Within ML-r2SCAN+rVV10, C7H13CoN12 (P-1, triclinic) is found to have a mean electron effective mass of 13.0 m_e.

Within ML-G0W0 with spin-orbit coupling, intermetallic YTaPt2Sn2 (Pmn21, orthorhombic) is found to have a predicted band gap of 0.89 eV.

Within ML-DFT (r2SCAN), SnZn2Al3Y2Ge2 (P-4m2, tetragonal) is found to have a bulk modulus of 76 GPa.

Within ML-DFT (r2SCAN), the aluminum carbide Al5C (R-3m, rhombohedral) is found to have a shear modulus of 57 GPa.

Within ML-DFT (r2SCAN), the intermetallic GdCd3 (10-12) surface (P63/mmc, hexagonal) is found to have a surface energy of 0.89 J/m2.

Within ML-hybrid DFT (HSE06), Li3Pr2Y3O9 (P21/c, monoclinic) (remark: 4f levels left out) is found to have a predicted band gap of 5.19 eV.

Within ML-DFT (r2SCAN), CdFe10Co3Cu2Te3S13 (Cm) is found to have a formation energy of -0.44 eV/atom.

Within ML-DFT (PBEsol), the intermetallic TiZnAl (013) surface (Imma, orthorhombic) is found to have a work function of 4.20 eV.

Within an ML model of the study of adsorption in HSE06 (starting from r2SCAN's structures), the (110) surface of Ir2GeSn (Fm-3m) is found to have an adsorption energy of F by HSE06 of 0.11 eV.

Within ML-DFT (r2SCAN), Hf3In3Fe2Ir4 (I4) is found to have a phonon-limited resistivity at 300 K of 52 μΩ cm.

Within ML-r2SCAN+rVV10, Mo(110) on a molybdenum disilicide-type WSi2(101) substrate (remark: this method failed a lab check) is found to have a work of separation of 4.53 J/m².

the cesium actinium fluoride Cs3AcF6 (P21/c, monoclinic) was studied in ML-DFT (r2SCAN), where its mean electron effective mass equals 0.49 m_e.

Cu(001) on CaCO3(10−14) (calcite structure) was studied in ML-r2SCAN+rVV10 with HSE06 band edges, where its electron barrier equals 3.50 eV.

amorphous Te0.69Zr0.21Ge0.1O2 was studied in ML-r2SCAN+rVV10 (remark: a learned potential made the glass), where its density equals 5.27 g/cm³.

Within ML-r2SCAN and r2SCAN+rVV10, the strontium lanthanum scandium sulfide Sr3LaScS6 (R-3c, rhombohedral) is found to have an electronic permittivity of 5.37.

intermetallic Sc3NiAu2 (P4/mmm, tetragonal) was studied in ML-DFT (r2SCAN), where its plasma frequency equals 5.55 eV.

Within ML-r2SCAN+rVV10, amorphous Ga0.35La0.34Ta0.31O1.81 (remark: a learned potential made the glass) is found to have a density of 6.59 g/cm³.

Within ML-hybrid DFT (HSE06), La2NiSnO6 (R-3) is found to have a predicted band gap of 4.83 eV.

the yttrium tin ruthenium oxide Y3SnRuO7 (I4mm, tetragonal) was studied in ML-DFT (r2SCAN), where its predicted band gap equals 0.00 eV.

Within ML-DFT (r2SCAN), amorphous Nb30Co49B21 (remark: a learned potential made the glass) is found to have a formation energy of -0.10 eV/atom.

Within ML-r2SCAN with HSE06 band edges, a N_Al center in Al5C3N (P63mc, hexagonal) (remark: further charges may be stable) is found to have a transition level above valence band (0/-1) of 1.41 eV.

intermetallic Ba2RhAuCu (P4/nmm, tetragonal) was studied in ML-DFT (r2SCAN), where its bulk modulus equals 35.4 GPa.

Within ML-DFT (r2SCAN), the intermetallic Yb3Hf6Zn8Cu (110) surface (Pc, monoclinic) is found to have a work function of 3.66 eV.

Within ML-DFT (r2SCAN), an AuRu gate on amorphous ZrO2, interfacial oxygen 2 nm⁻² (remark: a learned potential made the glass) is found to have a unrelaxed work of separation of 1.72 J/m².